amorphous C52Si48 at 2.719 g/cm³ / ML-r²SCAN+rVV10 (remark: a learned potential made the glass) / Young's modulus (Y): 277 GPa
a-BC:H (33 at.% B, 45 at.% C and 22 at.% H, density 2.522 g/cm³) / ML-r²SCAN+rVV10 (remark: a learned potential made the glass) / Young's modulus (Y): 380 GPa
a-P–Al–Ti–O (16.4 at.% P, 9 at.% Al, 6.7 at.% Ti and 67.9 at.% O) / ML-r²SCAN+rVV10 (remark: a learned potential made the glass) / Young's modulus (Y): 70 GPa
a-TmGaSiTe (atomic ratio Tm:Ga:Si:Te = 39:18:14:29) / ML-r²SCAN+rVV10 (remark: a learned potential made the glass) / Young's modulus (Y): 57 GPa
a-AsSbPTe (atomic ratio As:Sb:P:Te = 17:24:18:41) / ML-r²SCAN+rVV10 (remark: a learned potential made the glass) / Young's modulus (Y): 23.9 GPa
a-FeSiB (atomic ratio Fe:Si:B = 57:13:30) / ML-DFT (r2SCAN) (remark: a learned potential made the glass; the modulus is about 15% above a fully relaxed glass's) / Young's modulus (Y): 207 GPa
a-GaGeTe (atomic ratio Ga:Ge:Te = 25:10:65) / ML-r²SCAN+rVV10 (remark: a learned potential made the glass) / Young's modulus (Y): 25.3 GPa
amorphous Ge46Al39Sb15 oxide / ML-r²SCAN+rVV10 (remark: a learned potential made the glass) / Young's modulus (Y): 89 GPa
amorphous Te87Y13 oxide / ML-r²SCAN+rVV10 (remark: a learned potential made the glass) / Young's modulus (Y): 46.6 GPa
amorphous Sb45S55 / ML-r²SCAN+rVV10 (remark: a learned potential made the glass) / Young's modulus (Y): 19.9 GPa
amorphous C60Si31N9 at 2.310 g/cm³ / ML-r²SCAN+rVV10 (remark: a learned potential made the glass) / Young's modulus (Y): 183 GPa
a-Si–La–O–N (26.8 at.% Si, 13.8 at.% La, 29.7 at.% O and 29.7 at.% N) / ML-r²SCAN+rVV10 (remark: a learned potential made the glass) / Young's modulus (Y): 113 GPa
a-Al–P–Zr–B–O (18.4 at.% Al, 6.5 at.% P, 6.1 at.% Zr, 5.1 at.% B and 63.8 at.% O) / ML-r²SCAN+rVV10 (remark: a learned potential made the glass) / Young's modulus (Y): 102 GPa
a-InGeTe (atomic ratio In:Ge:Te = 43:41:16) / ML-r²SCAN+rVV10 (remark: a learned potential made the glass) / Young's modulus (Y): 49.1 GPa
a-Zn–Ga–Ti–O (27.9 at.% Zn, 13.9 at.% Ga, 3.1 at.% Ti and 55.1 at.% O) / ML-r²SCAN+rVV10 (remark: a learned potential made the glass) / Young's modulus (Y): 95 GPa
a-Zr–Si–Sr–Al–O (11.3 at.% Zr, 10.2 at.% Si, 9.8 at.% Sr, 6.4 at.% Al and 62.3 at.% O) / ML-r²SCAN+rVV10 (remark: a learned potential made the glass) / Young's modulus (Y): 84 GPa